Rh3Sn3NiMn (P-42m)
functional: ML-DFT-r2SCAN
spin polarisation of the current: 33 %

Li12CeO6 (P-3m1)
functional: ML-DFT-r2SCAN
spin polarisation of the current: 42 %

Nb3V3Ni2 (R32)
functional: ML-DFT-r2SCAN
spin polarisation of the current: -6 %

OsCo4Mn2W (P-42_1m)
functional: ML-DFT-r2SCAN
spin polarisation of the current: 11 %

Pt2Fe7Co2 (C2/m)
functional: ML-DFT-r2SCAN
spin polarisation of the current: 73 %

Os5Ti6Ge (Pccm)
functional: ML-DFT-r2SCAN
spin polarisation of the current: 6 %

Cu3Ni7 (C2/m)
functional: ML-DFT-r2SCAN
spin polarisation of the current: 56 %

MnPb4Sb2 (I4/mcm)
functional: ML-DFT-r2SCAN
spin polarisation of the current: 15 %